Machine-learned estimates follow: all values approximate what the named method would give, and none is a calculation or measurement. Some random noise has been added.

Our ML-estimated HSE06 estimate of the defect-pair binding energy (all species neutral, positive for attraction) for a single P atom replacing O in the first coordination shell of Ag substituting for Cu in cuprite Cu2O is 0.0 eV.
The ML-estimated HSE06 prediction for the defect-pair binding energy of the nearest-neighbour pair of a single C atom replacing S and the La-on-W substitution in monolayer WS2 (remark: all defects neutral) is about 1.6 eV.
The ML-estimated HSE06 prediction for the pair stabilization energy (energy saved by combining two neutral defects into a neutral complex) of substitutional Te on the O site paired with the As_O substitutional defect at nearest-neighbour distance in monoclinic ZrO2 is about 0.7 eV.
Question: For the Cr_Si substitutional defect and interstitial O in adjacent positions in the 4H-SiC lattice, what is the binding energy (separated minus paired, all defects neutral) in ML-estimated HSE06? Answer: 1.4 eV.
Going by ML-estimated HSE06, the pair binding strength (energy by which the neutral pair lies below its separate neutral constituents) for the first-neighbour pair formed by a single vanadium atom replacing B and Sr on the B sublattice in cubic BN should be about 4.0 eV.
At the ML-estimated HSE06 level, the neutral binding energy (referenced to the two isolated neutral defects, positive if pairing is favoured) for the In_Mo substitutional defect directly beside As on the S sublattice in bulk 2H-MoS2 is 0.2 eV.
For a system consisting of Cl occupying one Te site immediately neighbouring Cl occupying one Te site in CdTe (remark: all defects neutral), the ML-estimated HSE06 binding energy is 0.49 eV.
Within ML-estimated HSE06, the binding energy (drop in energy from two distant neutral defects to one neutral pair) for a defect pair in bulk 2H-WSe2 with Pd at an interstitial site next to the W monovacancy comes to about 3.22 eV.
If you need the association energy (energy released on pairing, with all species neutral) for the O_N substitutional defect next to P at a site normally held by N in BN (F-43m), ML-estimated HSE06 gives about 0.8 eV.
